Estimates, from a fitted model

# ML-estimated band gap [eV]; ML-estimated formation energy [eV/at.]
Na4Ga4Sn2GeS14 2.8 -0.9
Cs₂HfCl₅.₉H₀.₁ 5.5 -2.3
Li₅SnSb₃ 0.47 -0.52
Rb₁.₂Cs₀.₈CdSe₈Ge₃ 2.3 -0.72
RbGaBr₄ 4.5 -1.5
Rb₂AgAsS₃.₆O₀.₄ 2.2 -0.78
GeBi₃Sb₀.₉Ho₀.₁Te₇ 0.24 -0.22
Mn₃PSe₄I 2.2 -0.58